Estimated by a model fitted to DFT

| compound | space group | case | theory | remark | result |
|---|---|---|---|---|---|
| wurtzite AlN | - | Al vacancy and a single Al vacancy side by side | ML-estimated HSE06 | shallow levels aren't counted | E(+1/0) − E_VBM 1 eV |
| 4H-SiC | - | Al on C's site next to Be on Si's site | surrogate HSE06 | shallow levels aren't counted | thermodynamic +3/+1 level above the valence band 0.27 eV |
| beta-Ga2O3 | C2/m | complex of Hf on the Ga site and an extra, interstitial Cl atom | ML-predicted HSE06 | shallow levels aren't counted | transition level above valence band (+1/0) 2.98 eV |
| cuprite (Cu2O) | - | Zr on Cu's site next to interstitial H | ML-HSE06 | - | binding energy (Fermi level at mid-gap) 0.64 eV |
| WS2 | P63/mmc | migration of interstitial gallium, bulk 2H, charge +3 | ML-predicted r2SCAN | - | migration barrier 1.06 eV |
| In0.5Ga0.5As, with In and Ga in alternate (001) planes (the real alloy is mostly random) | - | interstitial Sn atom [0] | estimated r2SCAN | - | migration barrier 0.6 eV |
| La2O3 | P-3m1 | interstitial P diffusion, hexagonal, charge +3 | surrogate HSE06 | - | energy barrier for diffusion (excluding formation) 1.85 eV |
| Sc2O3 | Ia-3 | Pd in interstitial configuration [+2], bixbyite | estimated r2SCAN | - | migration enthalpy 1.95 eV |
| orthorhombic Si2N2O | - | substitutional I on the N sublattice diffusing with a N vacancy in charge state +1 | surrogate r2SCAN | - | migration barrier 4.57 eV |
| beta-Si3N4 | - | Hf_Si-Ta_Si pair | estimated HSE06 | shallow levels aren't counted | ε(+1/0) above the valence band maximum 3.45 eV |
| o-HfO2 | Pca21 | La on Hf's site next to interstitial Li | ML-estimated HSE06 | - | pair binding energy for a Fermi level at mid-gap 0.31 eV |
| bulk hexagonal BN | - | Be on B's site next to S on N's site | ML-predicted HSE06 | - | equilibrium binding energy at the conduction band's bottom 0.81 eV |
| cubic Y2O3 | - | extra Be atom between lattice sites in the first coordination shell of a single Mn interstitial | surrogate HSE06 | - | defect-pair binding energy for Be_i(+2) + Mn_i(0) → Be_i–Mn_i(+2) 0.27 eV |
| monoclinic ZrO2 | - | interstitial cobalt beside gallium in place of one zirconium atom | estimated HSE06 | - | energy gain upon Ga_Zr(-1) + Co_i(+1) → Ga_Zr–Co_i(0) 0.8 eV |
| α-quartz SiO2 | - | Br_O-Na_Si complex | surrogate HSE06 | - | Fermi-level-dependent binding energy at the valence band's top 2.22 eV |
| diamond-cubic Ge | Fd-3m | vacancy of Ge next to interstitial Na | ML-HSE06 | shallow levels aren't counted | -2/-3 charge-state transition energy above the VBM 0.46 eV |
| diamond cubic Si | - | complex of As substituting for Si and Ge in place of one Si atom | ML-predicted HSE06 | - | energy lowering upon pairing, As_Si(+1) + Ge_Si(0) → As_Si–Ge_Si(+1) -0.01 eV |
| bulk 2H-MoS2 | - | Ga_Mo-V_Mo pair | ML-HSE06 | - | E_B (neutral) 1.29 eV |
| InGaZnO4 | P2/m | first-neighbour pair formed by Ca occupying one In site and interstitial F, an ordered alloy | estimated HSE06 | - | binding energy (positive if they attract) (Ca_In(0) + F_i(+1) → Ca_In–F_i(+1)) 1.05 eV |
| zinc-blende InP | - | complex of Si at an In site and a N atom at an interstitial site | estimated HSE06 | shallow levels aren't counted | transition level below conduction band (+2/+1) 1.25 eV |
| 2H-WSe2 | - | Li_W-Lu_W complex | ML-predicted HSE06 | - | binding energy for Li_W(0) + Lu_W(-1) → Li_W–Lu_W(-1) 1.38 eV |
| zinc-blende GaAs | - | 1NN complex of a vacancy left by a missing Ga atom with Ta at a site normally held by Ga | ML-HSE06 | shallow levels aren't counted | (-1/-2) level measured from the valence band maximum 1.17 eV |
| wurtzite GaN | - | Hf-on-Ga substitution and the Li_Ga substitutional defect side by side | ML-HSE06 | shallow levels aren't counted | 0/-1 charge-state transition energy above the VBM 0.73 eV |
| ZnTe | F-43m | complex of a Ga_Zn substitution and interstitial nitrogen | ML-HSE06 | - | Fermi-level-dependent binding energy at mid-gap 0.71 eV |